ML-DFT-r2SCAN predicts that the (11-20) surface of RbKSeO3 (P-3m1) has a surface formation energy of 0.28 J m-2.

ML-DFT-r2SCAN gives ScTiRe3Al (R3m) a G of 74 GPa.